Compound  Space group  Functional  Electrical resistivity at 300 K [μΩ cm]
Al14Hf48NO7S  P-3m1  ML-DFT (r2SCAN)  128
Ag2HfIrY3Zr  P4mm  ML-DFT (r2SCAN)  42.9